Surrogate-model predictions

Formula & Space group & Case & Functional & Remark & Result \\
\hline
β-Si3N4 & - & S on N's site next to interstitial Li & ML-estimated HSE06 & - & Fermi-level-dependent binding energy at the valence band's top -0.55 eV \\
4H-SiC & P63mc & Mg at a site normally held by Si next to substitutional Zn on the C site & ML-HSE06 & - & binding energy, neutral complex from neutral partners 2.33 eV \\
alpha-SnO & P4/nmm & single Cl atom replacing O adjacent to an extra Cl atom between lattice sites & estimated HSE06 & - & Fermi-level-dependent binding energy at the conduction band's bottom 0.49 eV \\
Si2N2O & - & Al_i with charge 0, orthorhombic & estimated HSE06 & - & activation energy for migration 0.85 eV \\
HfZrO4 & Pc & one Cu atom in place of a host Zr atom as a nearest neighbour of a single O atom replacing Zr, an ordered alloy & ML-HSE06 & shallow levels aren't counted & -3/-4 ionization level above the VBM 3.5 eV \\
silicon & - & Au_Si-Zn_Si complex & surrogate HSE06 & shallow levels aren't counted & ε(0/-1) above the valence band maximum 0.38 eV \\
zinc-blende BAs & - & vacancy-mediated Li_B (V_B partner) in charge state +1 & surrogate HSE06 & - & migration barrier 3.04 eV \\
θ-Al2O3 & - & C in interstitial configuration with charge 0 & estimated r2SCAN & - & kinetic barrier to long-range diffusion 1.66 eV \\